crystal & space group & theory & estimated energy gap [eV] \\
\hline
Na4SnPbTi2O8 & P-1 & ML-r²SCAN+U & 1.59 \\
monoclinic ZrCd$_{2}$O$_{4}$ & C2/m & ML-r²SCAN & 2.34 \\
monoclinic SnIn$_{2}$Rb$_{2}$Se$_{6}$ & C2/m & ML-r²SCAN+rVV10 & 1.37 \\
orthorhombic InPdCa$_{4}$ & Immm & ML-r²SCAN & 0.00 \\
monoclinic AlZn$_{3}$Ga$_{2}$Pd$_{2}$ & Cm & ML-r²SCAN & 0.00 \\
triclinic C$_{9}$H$_{10}$N$_{2}$S$_{2}$ & P$\bar{1}$ & ML-r²SCAN+rVV10 & 2.60 \\
monoclinic CuS$_{2}$ (copper disulfide) & C2/m & ML-r²SCAN+rVV10 & 0.00 \\
hexagonal Nb$_{2}$MgN$_{3}$ & P6$_{3}$/mcm & ML-LDA & 0.00 \\
tetragonal TaSr$_{16}$B$_{15}$S$_{32}$ & P$\bar{4}$ & ML-r²SCANh & 1.55 \\
orthorhombic FeCoB$_{4}$W$_{4}$ & Pnnm & ML-r²SCAN & 0.00 \\
Nb4ScB2 & Cmcm & ML-r²SCAN & 0.00 \\
rhombohedral CaB$_{2}$TeO$_{6}$ & R$\bar{3}$ & ML-r²SCAN & 3.41 \\